Learned estimates of DFT results for real and hypothetical materials (not simulated directly)

Al$_{3}$Sn/a-ZrO$_{2}$ gate stack; ML-r2SCAN (remark: a learned potential made the glass); unrelaxed work of separation: 1.81 J/m^2
Ga4 Mg2 Sc3 [C2/m]; ML-r2SCAN; Drude plasma frequency: 3.40 eV
Ba$_{3}$As$_{2}$O$_{8}$(01$\bar{1}$2) [R$\bar{3}$m] covered by magnesium(0001) [P6$_{3}$/mmc]; ML-r2SCAN+rVV10 (remark: this method failed a lab check); work of separation W$_{sep}$: 0.60 J/m^2
film of Bi$_{2}$MoO$_{6}$(100) [Pca2$_{1}$] on bismuth oxyiodide (001) [P4/nmm]; ML-r2SCAN+rVV10 with HSE06 band edges; E$_{v}$(Bi$_{2}$MoO$_{6}$) - E$_{v}$(BiOI): -0.50 eV
Cr1 Fr1 Ge1 S3 Se1 [R$\bar{3}$], (0001) facet; ML-r2SCAN; ionization potential (IP): 4.09 eV
B1 Be1 Bi1 O6 Si1 [Pca2$_{1}$]; ML-r2SCAN; average electron effective mass: 0.91 mₑ
amorphous SiO2/HfO2 with an oxide layer of 75% Cs and 25% Zr; ML-r2SCAN (remark: a learned potential made the glass; this method failed a lab check; the HfO2 is largely crystalline); threshold voltage shift: -1.700 V
ML palladium disulfide/purple plague (111) interface; ML-r2SCAN+rVV10; unrelaxed work of separation W$_{sep}$: 1.42 J/m^2